Rough figures, taken from calculations and perturbed at random

Within approximate HSE06 hybrid DFT, a P–Ag defect pair (P_Te–Ag_Cd) in zinc-blende cadmium telluride in F-43m (remark: the host may rearrange around P_Te(+1)) is found to have a binding energy (positive if they attract) (Fermi level at the valence band's top) of 0.68 eV.
Within approximate HSE06 hybrid DFT, Ag migration by the interstitial mechanism in AlAs in F-43m (zinc-blende, charge +1) is found to have a migration barrier (in all three dimensions) of 0.49 eV.
Within approximate HSE06 hybrid DFT, a Cu–Mg defect pair (Cu_i–Mg_Al) in α-alumina (remark: the host may rearrange around Mg_Al–Cu_i(-2); Mg_Al–Cu_i can rearrange into a lower defect; the host may rearrange around Cu_i(-1)) is found to have a binding energy (positive if they attract) (Mg_Al(-1) + Cu_i(-1) → Mg_Al–Cu_i(-2)) of 0.52 eV.
A Zn–Hf defect pair (Zn_Ga–Hf_Ga) in beta-gallium oxide was studied in approximate HSE06 hybrid DFT, where its transition level above valence band (+1/0) equals 1.27 eV.
A Sc–Ga defect pair (Sc_Si–Ga_Si) in 4H-silicon carbide was studied in approximate HSE06 hybrid DFT, where its binding energy (positive if they attract) (between neutral defects) equals 0.07 eV.
Within approximate r2SCAN meta-GGA, diffusion of interstitial Hf in Si2N2O (disilicon dinitride oxide) in Cmc2_1 (orthorhombic, doubly positive, unpaired electrons: 2) is found to have a migration barrier (along [0 0 1]) of 0.85 eV.
Within approximate HSE06 hybrid DFT, an O–Te defect pair (O_i–Te_Si) in diamond cubic silicon in Fd-3m is found to have a transition level above valence band (+1/0) of 1 eV.
A Hf–C defect pair (Hf_Si–C_Si) in β-silicon nitride in P6_3/m was studied in approximate HSE06 hybrid DFT, where its transition level above valence band (-1/-2) equals 4.14 eV.